Properties predicted by machine learning for possibly hypothetical materials:

Compound; Method; Remark; Electron barrier height [eV]
film of VIr₃ on AlP (001); ML-r2SCAN with HSE06 band edges; this method failed a lab check; 0.74
film of Rh on AlGaN₂ (0001̄); ML-r2SCAN with HSE06 band edges; this method failed a lab check; 2.16